Estimates, from a fitted model

Columns: ML-estimated bulk modulus K [GPa]; ML-estimated formation energy [eV/atom]; ML-estimated temperature of fusion [K]; ML-estimated average volume per atom [Å³ per atom]; ML-estimated room-temperature thermal conductivity [W/m·K]
Mn₅S₈: 60, -0.79, 1200, 18.7, 2.70
Ni₀.₈Ti₀.₂: 190, -0.34, 1600, 11.6, 26.8
Al₂H₈Sr: 28, -0.24, 730, 11.6, 3.96
Cl₆FeMg₂: 26, -1.9, 890, 22, 2.30
Br₃CoO₉: 25, -0.18, 540, 15.0, 2.09
F₆In: 14, -1.5, 350, 14.6, 1.99
Cr2Sb: 90, -0.03, 1400, 16.3, 9.6
Mn2.43Fe0.47Ca0.12Al1.98Si2.8Ge0.2O12: 180, -2.9, 1700, 9.9, 3.97